Neural-network predictions for possibly hypothetical materials (not calculations)

ML-r2SCAN gives a-Si-W-B-O-N (cation ratio Si:W:B = 62:31:7, N/(N+O) = 0.2) (remark: a learned potential made the glass) a static dielectric constant of 6.61.
ML-RPBE predicts that the LaTaVGe2 (001) surface (I-4m2) has an adsorption energy of O by RPBE of -1.78 eV.
ML-r2SCAN+rVV10 with HSE06 band edges predicts that Pm-3m MgAu(100) on P-3m1 CaZn2As2(0001) (remark: this method failed a lab check) has an electron barrier of 0.86 eV.
ML-r2SCAN+rVV10 with HSE06 band edges predicts that Co on Ge's site in SnGe2Te6 (Fdd2) (remark: further charges may be stable) has a transition level above valence band (0/-1) of 0.48 eV.
ML-r2SCAN predicts that the (11-20) surface of Mg3InB2 (P3m1) has a work function of 3.70 eV.
ML-r2SCAN with HSE06 band edges predicts that the Si(110)/ErPt3 interface, with Pt segregation (remark: this method failed a lab check; 4f levels left out) has an electron barrier of 0.71 eV.
ML-r2SCAN predicts that crystalline Zr3TaC4 on a-HfO2, with 7 O/nm² at the interface (remark: a learned potential made the glass; this method failed a lab check) has an effective work function of 3.72 eV.
ML-r2SCAN predicts that CaCr4SiPRu4 (P-62m) has an estimated band gap of 0.00 eV.
ML-PBEsol predicts that PdCu3Ga2 (P-3m1) has an estimated band gap of 0.00 eV.
ML-r2SCAN+rVV10 predicts that a-Nb0.62Sr0.38Ox (remark: a learned potential made the glass) has a density of 4.55 g/cm³.
ML-r2SCAN+rVV10 predicts that a-Bi0.53Nb0.28Al0.19Ox (remark: a learned potential made the glass) has a Young's modulus of 62 GPa.
ML-r2SCAN gives SrPtYO6 (P312) a shear modulus of 35.8 GPa.